Machine-learning estimates (not simulated directly).

[ML-DFT (r2SCAN)] Sc6SiGe2Ru9 (Pna2_1, No. 33): bare plasma frequency ω_pl = 3.5 eV
[ML-DFT (r2SCAN)] Sr3Ag2 (P4/mbm, No. 127): bare plasma frequency ω_pl = 2.9 eV
[ML-DFT (r2SCAN)] Cr2NiIrN (P4/mmm, No. 123): bare plasma frequency ω_pl = 3.9 eV
[ML-r²SCAN+rVV10] PtTe2S4 (Cmmm, No. 65): bare plasma frequency ω_pl = 3.2 eV
[ML-DFT (r2SCAN)] Hf3Sc3Zn2Ag4 (C2/m, No. 12): bare plasma frequency ω_pl = 2.7 eV
[ML-DFT (r2SCAN)] Sr3In8Zn3 (C2/m, No. 12): bare plasma frequency ω_pl = 4.0 eV
[ML-r²SCAN+rVV10] Ra6Sc5AgSeS9 (P6_3mc, No. 186): bare plasma frequency ω_pl = 1.5 eV
[ML-DFT (r2SCAN)] KY3Ga9Ru2 (P2/m, No. 10): bare plasma frequency ω_pl = 2.6 eV
[ML-DFT (r2SCAN)] Sr3Ho8Si4Ge15 (Cmmm, No. 65): bare plasma frequency ω_pl = 2.9 eV
[ML-DFT (r2SCAN)] Ni4P3 (P4/mmm, No. 123): bare plasma frequency ω_pl = 4.7 eV
[ML-DFT (r2SCAN)] Ca2Ir3CoAs4 (P-4m2): bare plasma frequency ω_pl = 3.2 eV
[ML-DFT (r2SCAN)] SrCaLaSn2AsPd2 (P6_3mc, No. 186): bare plasma frequency ω_pl = 3.0 eV